# Predictions of a model fitted to DFT for materials that may not exist (not simulated directly)

Calculations on an Au(111)/fluorite-type CaF2(111) stack with ML-r2SCAN+rVV10 with HSE06 band edges yield an n-type SBH of 4.8 eV. Calculations on Fe4Co13 [C2/m] with ML-r2SCAN yield a shear modulus μ of 99 GPa. With ML-r2SCAN, we obtain for AgSn2(PO4)3 [R-3] a bulk modulus of 89 GPa. Calculations on Ag2NpO4 [No. 12] with ML-HSEsol yield a predicted energy gap of 2.5 eV. Calculations on glassy Sb48S52 with ML-r2SCAN+rVV10 (remark: a learned potential made the glass) yield a density (d) of 4.4 g/cm³. With ML-r2SCAN+rVV10, we obtain for copper(II) triflate [No. 2] a bulk modulus of 19 GPa. With ML-r2SCAN, we obtain for B8CoNb3Y3 [No. 187] a shear modulus μ of 130 GPa. With ML-r2SCAN+rVV10, we obtain for the (130) surface of AgZnInTe3 [C2221] an ionisation energy of 5.3 eV. Calculations on glassy 66.7SiO2-28.7Al2O3-4.7La2O3 (mol%) with an ML model of a learned potential yield a mass per unit volume of 2.8 g/cm³. Calculations on the (021) Re5VZr3 surface [No. 63] with ML-r2SCAN yield a surface energy per unit area of 3.1 J/m2. Calculations on F3InMgO [No. 40] with ML-r2SCANh yield an ε(0) of 8. Calculations on Cs3LiI5 [P-62c] with ML-r2SCAN+rVV10 yield an effective mass of electrons of 3 mₑ. Calculations on As3Ga2Sb [No. 156] with ML-r2SCAN+rVV10 yield a bulk modulus of 57 GPa. With ML-r2SCAN+rVV10 with HSE06 band edges, we obtain for platinum at the tin position in Ag2BeSe4Sn [No. 82] (in the growth that favours it most) (remark: further charges may be stable) a formation energy for E_F in the middle of the band gap of 2.1 eV. Calculations on glassy 95Ga2O3-5Ta2O5 (mol%) with ML-r2SCAN (remark: a learned potential made the glass) yield a dielectric constant κ (static) of 12. Calculations on amorphous In59Se41 with ML-r2SCAN with HSE06's shift (remark: a learned potential made the glass; this method failed a lab check) yield a predicted E_Tauc of 0.5 eV. Calculations on the (10-10) surface of AlP [P-3m1] with ML-r2SCAN yield an ionisation energy of 5.8 eV. Calculations on CdH7O7S5Se10 [No. 14] with ML-r2SCAN+rVV10 yield a formation energy per atom of -0.5 eV per atom. Calculations on CaCl2F2Y [No. 36] with ML-HSE06, on the structure from r2SCAN yield an optical dielectric constant ε_∞ calculated with HSE06 of 3.5. With ML-r2SCAN, we obtain for Bi3Si on amorphous HfO2 (remark: a learned potential made the glass; this method failed a lab check) an effective work function of 4.3 eV. Calculations on P2Te2Cl6 [P21/c] with ML-r2SCAN+rVV10 yield a hole effective mass m_p* of 3.0 mₑ. Calculations on OSc3Zr [No. 8] with ML-r2SCAN+U yield a predicted energy gap of 0.0 eV. Calculations on amorphous Si51B40Li9 oxide with ML-r2SCAN (remark: a learned potential made the glass) yield a dielectric constant κ (static) of 4.0. With ML-r2SCAN, we obtain for the (031) Ga2GeSiY2 surface [No. 38] a work function φ of 3.9 eV.